Neural-network predictions (not simulated directly):

Crystal	Space group	Case	Method	Result
Ti7TeO16	Cm, #8	Te_Ti + Ti_Te antisite pair, charge: 0	ML-r2SCAN+U	formation energy of a close antisite pair 1.52 eV
AgZnAlF6	P-31c, #163	-	ML-r2SCAN+U	electron band mass 0.54 m₀
SnGeMo2O6	P-1, #2	neutral vacancy on the Sn sublattice, Sn-rich	ML-r²SCAN	formation enthalpy 1.57 eV
Ca3CrB2N6	P4/n, #85	migration of the B interstitial, ion charge: 3, path: the easiest	ML-r2SCAN on a learned potential's paths	activation barrier for hopping 1.04 eV